Estimates, from a fitted model

compound | ML-estimated enthalpy of formation [eV/atom]
Ba3O: -1.36
HfLaPt: -0.88
Ag9BiS3Se3: -0.16
CPb: 0.92
AgPtI2Br: -0.31
Hg4I5InP2: -0.31
CsP: -0.55
Na2O13Te4: -1.25
HO2Yb: -2.79
Lu4S5: -2.25
ZnSn2Se5: -0.52
Co3Pt4 (R-3): -0.10
Mg2O3: -2.47
Gd5Ni4 (Pnma): -0.33
CeP5S14: -0.59
K2TaF6: -3.30
Ag3Al: -0.09
CsH3Mg: -0.35
Co3O8Ta2: -2.25
CrCa5O8: -2.95
AgGeLiS3: -0.66
MgAl: -0.03
Al5Dy2F21: -4.03
FFeTe: -1.22